ZrO2 with a Sc3Ni metal gate; ML-r2SCAN (remark: a learned potential made the glass); unrelaxed work of adhesion 4.62 J/m²
V2Ta4Si5 (space group #1); ML-HSE06; predicted Eg 0.00 eV
(201) MgPNS2 surface (space group #55); ML-r²SCAN+rVV10; surface energy per unit area 0.42 J/m²
bilayer NiAl2S4; ML-r²SCAN+rVV10 (remark: this method failed a lab check); separation energy per unit area 0.273 J/m²